Surrogate-model predictions

1. sinoite (Si2N2O), In in place of one Si atom next to a Si vacancy: ML-predicted HSE06 energy released by the reaction In_Si(-1) + v_Si(-1) → In_Si–v_Si(-2) 0.54 eV
2. anatase TiO2 [I41/amd], complex of bromine on the oxygen site and copper substituting for titanium: estimated HSE06 pair binding energy at total charge +2 1.41 eV
3. bixbyite In2O3 [Ia-3], S occupying one O site and the Ge-on-In substitution side by side: ML-predicted HSE06 binding energy (positive if they attract) (Fermi level at mid-gap) -0.08 eV
4. rutile GeO2, diffusing Co interstitials, q = +3: ML-predicted r2SCAN migration energy 2.31 eV
5. wurtzite GaN, complex of Ta on the Ga site and a vacancy on the Ga site: ML-predicted HSE06 (remark: shallow levels aren't counted) depth of the 0/-1 level below the CBM 1.68 eV
6. 4H-SiC, Cu at an interstitial site adjacent to B on the C sublattice: estimated HSE06 binding energy (positive if they attract) (Fermi level at the valence band's top) 0.76 eV
7. alpha-Al2O3 [R-3c], Re-on-Al substitution directly beside the Cl_O substitutional defect: surrogate HSE06 (remark: shallow levels aren't counted) energy of the +3/+2 transition above the valence band top 2.43 eV
8. m-HfO2, Cu_Hf substitution next to interstitial O: estimated HSE06 binding energy of the complex formed via Cu_Hf(0) + O_i(0) → Cu_Hf–O_i(0) 1.54 eV
9. SiGe, ordered as zinc blende (the real alloy is random), nearest-neighbour pair of Sb at a site normally held by Si and one Nb atom in place of a host Ge atom: surrogate HSE06 binding energy of the pair in charge state +2 -0.02 eV
10. HfZrO4 [Pc], Re_Hf substitution paired with Ta in place of one Hf atom, an ordered alloy: estimated HSE06 (remark: shallow levels aren't counted) energy of the +2/+1 transition above the valence band top 3.6 eV
11. HfSiO4 [I41/amd], interstitial N atom next to Mg substituting for Si: ML-HSE06 binding energy (positive if they attract) (Mg_Si(-2) + N_i(+1) → Mg_Si–N_i(-1)) 1.78 eV
12. silicon, complex of Mn at an interstitial site and the Mn interstitial at nearest-neighbour separation: surrogate HSE06 binding energy associated with Mn_i(0) + Mn_i(0) → Mn_i–Mn_i(0) 1.13 eV
13. GaP, mobile interstitial N in the -1 charge state, zinc-blende: ML-estimated r2SCAN activation energy for migration 1.45 eV
14. zinc-blende GaAs [F-43m], nearest-neighbor pair of Re at a Ga site and a N_As substitution: ML-HSE06 (remark: shallow levels aren't counted) E_C − ε(+1/0) 0.88 eV
15. diamond, Pd_C substitutional defect directly beside a single Si atom replacing C: surrogate HSE06 (remark: shallow levels aren't counted) transition level above valence band (+1/0) 1.44 eV
16. periclase (MgO), Co at an interstitial site next to the F-on-O substitution: ML-HSE06 (remark: shallow levels aren't counted) CBM-referenced depth of ε(+4/+3) 6.04 eV
17. ZnSe [F-43m], W_int in charge state 0, zinc-blende: ML-predicted r2SCAN activation energy for migration 1.06 eV
18. monoclinic ZrO2 [P21/c], Ga atom occupying a Zr site next to an O_i interstitial: surrogate HSE06 binding energy (positive if they attract) (Ga_Zr(-1) + O_i(0) → Ga_Zr–O_i(-1)) 0.44 eV
19. BeO [P63mc], interstitially diffusing Ge in charge state +4, wurtzite: ML-estimated r2SCAN long-range migration barrier 2.84 eV
20. CuAu-I ordered InGaAs2 [P-4m2], complex of Ta substituting for Ga and a H_i interstitial, an ordered alloy: surrogate HSE06 binding energy (positive if they attract) (Fermi level at the conduction band's bottom) 0.37 eV
21. bulk 2H-WS2, Zr interstitial in the +1 charge state: ML-predicted HSE06 migration energy 1.79 eV
22. wurtzite AlN, V_N vacancy next to an extra, interstitial iron atom: ML-HSE06 binding energy (positive if they attract) (v_N(-2) + Fe_i(0) → v_N–Fe_i(-2)) 2.22 eV
23. β-Si3N4, complex of one Al atom in place of a host Si atom and the Mn_i defect at nearest-neighbour separation: ML-predicted HSE06 (remark: shallow levels aren't counted) energy of the +2/+1 transition above the valence band top 0.78 eV
24. bixbyite Sc2O3, La substituting for Sc beside a Cl_O substitution: ML-estimated HSE06 (remark: shallow levels aren't counted) transition level above valence band (+1/0) 5.1 eV
25. TaN [P-6m2], Bi migration by the vacancy mechanism, WC-type, on N's site, paired with a vacancy of N: estimated r2SCAN migration enthalpy 5.25 eV
26. cubic InP [F-43m], 1NN complex of Ga occupying one P site with S at a site normally held by P: ML-estimated HSE06 binding energy (positive if they attract) (Ga_P(-2) + S_P(+1) → Ga_P–S_P(-1)) 0.55 eV
27. crystalline InGaZnO4, with Ga and Zn ordered in rows, Te_O substitution beside Ca on the In site: estimated HSE06 (remark: shallow levels aren't counted) location of ε(+1/0) above the valence band edge 1.64 eV
28. beta-Ga2O3 [C2/m], Sb atom occupying a Ga site next to a V_O vacancy: ML-predicted HSE06 (remark: shallow levels aren't counted) location of ε(+2/+1) above the valence band edge 3.29 eV
29. ZnTe, +3 state of Mo on interstitial sites, zinc-blende: ML-predicted r2SCAN migration enthalpy 1.47 eV
30. SiO2 [P3221], P substituting O and migrating via a O vacancy carrying total charge -1, α-quartz: surrogate r2SCAN energy barrier for diffusion (excluding formation) 4.53 eV
31. zinc-blende ZnS [F-43m], complex of C at a Zn site and a Cl_S substitution: estimated HSE06 binding energy (positive if they attract) (between neutral defects) 1.8 eV
32. rutile SnO2 [P42/mnm], Be atom occupying a Sn site next to Ca at a Sn site: ML-predicted HSE06 complex binding energy for total charge -2 1.12 eV